A pair of Ge_Pd and Pd_Ge antisite defects in In₃Ge₃Ir₄Pd₈ (space group P6/mmm) (charge: 0) was studied in ML-r2SCAN, where its formation energy of a close antisite pair equals 1.11 eV.
Within ML-r2SCAN with HSE06's shift, amorphous Si₂₁.₇Y₁₅.₃Zr₅.₅O₁₇.₈N₃₉.₇ (remark: a learned potential made the glass; this method failed a lab check) is found to have a predicted Tauc gap of 3.53 eV.
KGdHgSe₃ (space group Cmcm) was studied in ML-r2SCAN+rVV10, where its formation energy equals -1.40 eV/atom.
La2TiO5 (space group P21/c) was studied in ML-HSE06, where its predicted electronic band gap equals 5.53 eV.